Estimated by a model fitted to DFT

CaCN2(01-12)/YAlO3(100) stack by ML-predicted r2SCAN+rVV10 => interface separation energy 1.64 J m-2
ZrRh3(100)/NiSb2(101) stack by ML-predicted r2SCAN+rVV10 => interface separation energy 3.29 J m-2
Pnma ZrGe(110) on R-3m MoB2(10-14) by ML-predicted r2SCAN+rVV10 => interface separation energy 2.7 J m-2
Fe(110) on V2O5(001) (shcherbinaite structure) by ML-predicted r2SCAN+rVV10 (remark: this method failed a lab check: a work of adhesion's change between two substrates) => work of interfacial separation per unit area 1.58 J m-2